# Approximate values from a learned model for real and hypothetical materials

LaAgBr4 in C2/m, #12 was studied in ML-r²SCAN+rVV10, where its electron effective mass equals 1.95 electron masses.
Within an ML model of a dielectric-dependent hybrid with spin–orbit coupling, the interface of Ag0.5K0.5NbO3 with SrSn0.25Hf0.75O3 on a (001) BaSnO3 substrate (remark: this method failed a lab check) is found to have an electron barrier from the first layer into the second of 3.08 eV.
the amorphous HfO2–GaMo interface was studied in ML-DFT-r2SCAN (remark: a learned potential made the glass), where its unrelaxed work of separation equals 0.96 J/m².
Within ML-r²SCAN+rVV10, Be3SSe2 in Cc, #9 (temperature: 300) is found to have a mean lattice thermal conductivity with one isotope of each element at 300 K by the Boltzmann equation in r2SCAN of 71 W/(m K).
Within ML-DFT-r2SCAN, MgSc15Te2Ru7 in Fm-3m, #225 is found to have a plasma frequency of 1.65 eV.
Within ML-DFT-r2SCAN, a (11-23)-oriented surface of Mn3IrSe6 in R-3, #148 is found to have a surface energy of 0.45 J/m².
Within ML-DFT-HSE06, Au8PaO4(AsO4)7 in C2, #5 is found to have an estimated band gap of 3.60 eV.
La5Hf6Ru8Pt8 in Imm2, #44 was studied in ML-DFT-r2SCAN, where its plasma frequency equals 2.47 eV.
A (2-1-12)-oriented surface of Pb3Bi2Te6 in P3_112, #151 (from the bulk band edges) was studied in ML-DFT-HSE06, where its ionization energy equals 4.95 eV.
Fm-3m PbS(100) on Pnma SrCO3(101) was studied in ML-r²SCAN+rVV10 with HSE06 band edges, where its valence offset (film less substrate) equals 2.91 eV.
Ga2Se2Te in I4_1md, #109 was studied in ML-r²SCAN+rVV10, where its electron effective mass equals 0.42 electron masses.
KPt2Se3 in R-3m, #166 was studied in ML-optB86b-vdW, where its estimated band gap equals 0.76 eV.
Within ML-DFT-r2SCAN, a (201)-oriented surface of RaTc2O8 in C2/m, #12 is found to have an ionization energy of 8.37 eV.
Pd2PtCd2In in Pmc2_1, #26 was studied in ML-DFT-HSE06, where its estimated band gap equals 0.00 eV.
LaSi on GaN(10-10) was studied in ML-r²SCAN with HSE06 band edges (remark: this method failed a lab check), where its electron barrier equals 0.92 eV.
the interface of GaSb0.875As0.125 with Ga0.25Al0.75Sb on a (001) InAs substrate was studied in ML-HSE06 with spin–orbit coupling (remark: this method failed a lab check), where its electron barrier from the first layer into the second equals 0.55 eV.